{"compound": "ScB2 (11-20)/TaNi2 (001) junction", "method": "ML-r2SCAN+rVV10", "remark": "this method failed a lab check", "work of separation [J/m²]": 4.4}
{"compound": "LaSbTe2Mo2W2Se7", "space_group": "Cc", "method": "ML-r2SCAN+rVV10", "estimated band gap [eV]": 1.0}
{"compound": "Ir4Dy2O9", "space_group": "Fd-3m", "method": "ML-DFT-r2SCAN", "mean linear thermal expansion at 300 K [ppm/K]": 5}
{"compound": "MoTi4LaBa4As", "space_group": "P-6m2", "method": "ML-DFT-r2SCAN", "energy of formation [eV per atom]": -0.1}
{"compound": "K2SrC2O6", "space_group": "R-3m", "system": "for T = 300 K", "method": "ML-DFT-r2SCAN", "isotopically pure lattice thermal conductivity [W/(m K)]": 1.0}
{"compound": "Ge8Se7O", "space_group": "P-1", "method": "ML-r2SCAN and r2SCAN+rVV10", "static permittivity": 19}
{"compound": "Ga3CoHO5", "space_group": "C2/m", "system": "temperature: 300", "method": "ML-DFT-r2SCAN", "mean lattice thermal conductivity with one isotope of each element at 300 K by the Boltzmann equation in r2SCAN [W/(m K)]": 15}
{"compound": "β-Al1.25In0.25Ga0.5O3/β-AlIn0.5Ga0.5O3 on β-AlGaO3(−201)", "method": "an ML model of a dielectric-dependent hybrid+SOC", "remark": "this method failed a lab check", "hole barrier from the first layer into the second [eV]": -0.4}